Estimated by a model fitted to DFT

Within ML-estimated HSE06, the Sc_Si–Sn_Si pair in 4H-SiC is found to have a binding energy (positive if they attract) (Fermi level at the valence band's top) of -0.05 eV.